# Predictions of a model fitted to DFT for possibly hypothetical materials

1. MgAl5Ni [I4/mmm]: ML-DFT (r2SCAN) c$_V$(298 K) 0.72 J/g·K
2. LaMgB$_3$O$_7$ [Cmme, No. 67]: ML-DFT (r2SCAN) c$_V$(298 K) 0.55 J/g·K
3. Tl3PS4 [I-42m]: ML-DFT (r2SCAN) c$_V$(298 K) 0.23 J/g·K
4. NbGa$_7$NiAs$_7$ [C2, No. 5]: ML-DFT (r2SCAN) c$_V$(298 K) 0.32 J/g·K
5. Sb11O15N [P1]: ML-DFT (r2SCAN) c$_V$(298 K) 0.34 J/g·K
6. CuInSeS [I2$_1$2$_1$2$_1$, No. 24]: ML-DFT (r2SCAN) c$_V$(298 K) 0.32 J/g·K
7. MgZnBi$_2$O$_5$ [Ima2, No. 46]: ML-DFT (r2SCAN) c$_V$(298 K) 0.31 J/g·K
8. Ni$_9$Ir$_{10}$Rh [Imma, No. 74]: ML-DFT (r2SCAN) c$_V$(298 K) 0.18 J/g·K
9. CdCa$_2$F$_6$ [I4/mmm, No. 139]: ML-DFT (r2SCAN) c$_V$(298 K) 0.65 J/g·K
10. CuMnCr$_4$S$_8$ [F$\bar{4}$3m, No. 216]: ML-DFT (r2SCAN) c$_V$(298 K) 0.53 J/g·K
11. lanthanum oxide [Ia$\bar{3}$, No. 206]: ML-DFT (r2SCAN) c$_V$(298 K) 0.33 J/g·K
12. RaZnO$_2$ [Pna2$_1$, No. 33]: ML-DFT (r2SCAN) c$_V$(298 K) 0.27 J/g·K
13. AlAsSe$_3$ [C2/m, No. 12]: ML-r2SCAN+rVV10 c$_V$(298 K) 0.34 J/g·K
14. Ca2La3V3O14 [R-3m]: ML-DFT (r2SCAN) c$_V$(298 K) 0.49 J/g·K
15. Sr$_4$ZnN [C2/m, No. 12]: ML-DFT (r2SCAN) c$_V$(298 K) 0.34 J/g·K
16. Y3ScSb4 [Pm-3m]: ML-r2SCAN+rVV10 c$_V$(298 K) 0.24 J/g·K
17. Li$_2$ZnF$_4$ [R$\bar{3}$, No. 148]: ML-DFT (r2SCAN) c$_V$(298 K) 0.90 J/g·K
18. Fe$_{42}$Ni$_{13}$IrPt$_7$ [Pm, No. 6]: ML-DFT (r2SCAN) c$_V$(298 K) 0.31 J/g·K
19. Cd2Ga6S11 [C2]: ML-DFT (r2SCAN) c$_V$(298 K) 0.42 J/g·K
20. V$_2$PdSe$_2$S$_4$ [C2/m, No. 12]: ML-r2SCAN+rVV10 c$_V$(298 K) 0.41 J/g·K
21. K$_6$SnWSe$_8$ [F$\bar{4}$3m, No. 216]: ML-DFT (r2SCAN) c$_V$(298 K) 0.33 J/g·K
22. SrMg2P2 [P-3m1]: ML-r2SCAN+rVV10 c$_V$(298 K) 0.57 J/g·K
23. K3LiMnCl6 [R-3c]: ML-r2SCAN+U+rVV10 c$_V$(298 K) 0.68 J/g·K
24. Cs$_3$FeF$_5$ [I4/mcm, No. 140]: ML-r2SCAN+U+rVV10 c$_V$(298 K) 0.38 J/g·K